Output of a DFT surrogate (not simulated directly).

Calculations on non-crystalline SiTeS (atomic ratio Si:Te:S = 24:27:49) with ML-r2SCAN (remark: a learned potential made the glass) yield a static dielectric constant of 7.7.
With ML-r2SCAN+rVV10 with HSE06 band edges, we obtain for a Ru(0001) contact to ML GeSe (remark: this method failed a lab check) an electron barrier of 0.81 eV.
Calculations on lanthanum monosilicide (Pnma) with ML-r2SCAN yield a shear modulus of 43.1 GPa.
With ML-r2SCAN, we obtain for Al2 In1 Mo4 Pt3 W2 Zn6 (P31m) a shear modulus of 77 GPa.
Calculations on amorphous Ti0.6Zn0.4O1.8 on GaP with ML-r2SCAN with hybrid band edges (remark: a learned potential made the glass; this method failed a lab check) yield an electron barrier of 0.46 eV.
Calculations on the Cu1 Ni1 Sb3 Sn1 (112) surface (P4mm) with an ML model of the study of adsorption in HSE06+D4 (starting from r2SCAN's structures) yield an adsorption energy of CO by HSE06+D4 of -1.18 eV.
With ML-r2SCAN, we obtain for Be1 Mg1 Nb1 (Amm2) a formation energy of -0.01 eV per atom.
Calculations on S3 Te2 (C2) with ML-r2SCAN+rVV10 (remark: without LO-TO splitting) yield a highest zone-center phonon frequency of 379 cm⁻¹.